The numbers that follow are not calculations or measurements: all are machine-learned estimates of what the specified method would give. Some random noise has been added.

Within ML-HSE06, the interstitial detachment energy (cost of moving the added interstitial far from the cluster, all species neutral) for an interstitial Al atom held at the vacancy-centred Bi4V cluster in germanium (Ge) comes to 1.4 eV.
The attachment energy (one extra neutral interstitial joining a neutral cluster, positive if bound) that ML-HSE06 assigns to interstitial O trapped by a vacancy with two Be on neighbouring lattice sites in Ge is 2.91 eV.
Checked the ML-HSE06 vacancy-dopant cluster binding energy (amount by which the neutral cluster lies below all its isolated neutral parts) for a vacancy whose nearest neighbours include two Te and two As in diamond-cubic Ge (Fd-3m) and got 7.7 eV.
The ML-HSE06 data give the trapping energy (energy released when the neutral cluster binds one more neutral interstitial) for Si containing one Fe atom in an interstitial position attached to a single Sn3V defect as 2.1 eV.
System: the complex formed by the ruthenium interstitial and a zirconium-on-germanium substitution in zinc-blende Si0.5Ge0.5 (#216, an ordered alloy); functional: ML-HSE06; binding energy (neutral defects, positive means attraction): 1.9 eV.
System: a vacancy decorated with three As on adjacent substitutional sites in germanium (Ge) with the Co_i defect attached (remark: all defects neutral); functional: ML-HSE06; interstitial-to-cluster binding energy: 2.9 eV.
